Approximate values from a learned model for real and hypothetical materials.

Formula & Symmetry & Functional & Static dielectric constant κ \\
\hline
Ti2PoO6 & C2/c & ML-HSE06 & 66 \\
RbBiS2 & Fd-3m & ML-HSEsol & 67 \\
ZnHg2S3 & Fdd2 & ML-r2SCAN+rVV10 & 16 \\
CaS3 & Aea2 & ML-r2SCAN and r2SCAN+rVV10 & 10 \\
BaBi6O20As4 & P-1 & ML-HSE06 & 33 \\
FrPu2Cl7 & Cmmm & ML-r2SCAN and r2SCAN+rVV10 & 8 \\
Ag3Ga3At8I4 & P1 & ML-r2SCAN & 8 \\
CrAl4CsTe3P2S8 & C2 & ML-r2SCAN and HSE06 & 8 \\